Estimated by a model fitted to DFT

{"compound": "hexagonal Cr₂AlC(0001)/tetragonal VNi₃(101) stack", "method": "surrogate r2SCAN+rVV10", "work of separation [J/m^2]": 5.39}
{"compound": "Fm-3m BaF2(110) on F-43m LiAlSi(110)", "method": "surrogate r2SCAN+rVV10", "work of separation [J/m^2]": 0.97}
{"compound": "zinc-blende AlSb(111)B/orthorhombic SnS(100) stack", "method": "surrogate r2SCAN+rVV10", "work of separation [J/m^2]": 0.64}
{"compound": "hexagonal Tm(10-11)/half-Heusler TmNiSb(110) stack", "method": "surrogate r2SCAN+rVV10", "remark": "this method failed a lab check: work of separation", "work of separation [J/m^2]": 2.48}
{"compound": "tetragonal MnAl(001)/cubic KMgF₃(100) stack", "method": "surrogate r2SCAN+rVV10", "remark": "this method failed a lab check: work of separation", "work of separation [J/m^2]": 0.73}
{"compound": "cubic HfC(100)/hexagonal HfB₂(10-11) stack", "method": "surrogate r2SCAN+rVV10", "work of separation [J/m^2]": 2.77}
{"compound": "orthorhombic TlF₃(010)/tetragonal MgF₂(110) stack", "method": "surrogate r2SCAN+rVV10", "work of separation [J/m^2]": 0.68}
{"compound": "cubic PmPo(100)/hexagonal ScB₂(0001) stack", "method": "surrogate r2SCAN+rVV10", "work of separation [J/m^2]": 2.17}
{"compound": "hexagonal Zr₃Al₃C₅(0001)/cubic Pd₃Sn(111) stack", "method": "surrogate r2SCAN+rVV10", "work of separation [J/m^2]": 3.24}
{"compound": "Pm-3m ScAl3(100) on Fm-3m NbC(100)", "method": "surrogate r2SCAN+rVV10", "work of separation [J/m^2]": 1.91}
{"compound": "Ag(001)–Bi₂O₃(−101) (bismite structure) interface", "method": "surrogate r2SCAN+rVV10", "remark": "this method failed a lab check: a work of adhesion's change between two substrates", "work of separation [J/m^2]": 0.8}
{"compound": "Sr(111)–Si-ended RuSi(111) (caesium chloride structure) interface", "method": "surrogate r2SCAN+rVV10", "remark": "this method has passed no lab check, and failed one on pairs that react", "work of separation [J/m^2]": 2.65}
{"compound": "hexagonal LaCu₂(10-11)/tetragonal BAsO₄(100) stack", "method": "surrogate r2SCAN+rVV10", "remark": "this method failed a lab check: work of separation", "work of separation [J/m^2]": 1.94}
{"compound": "Al3Sc(111) on ZrO2(101) (tetragonal zirconia structure)", "method": "surrogate r2SCAN+rVV10", "remark": "this method failed a lab check: a work of adhesion's change between two substrates", "work of separation [J/m^2]": 1.22}
{"compound": "rhombohedral Ba₂BiSbO₆(01-12)/kesterite Cu₂ZnGeTe₄(001) stack", "method": "surrogate r2SCAN+rVV10", "work of separation [J/m^2]": 0.99}
{"compound": "orthorhombic CoGe₂(110)/hexagonal Re(10-10) stack", "method": "surrogate r2SCAN+rVV10", "work of separation [J/m^2]": 4.27}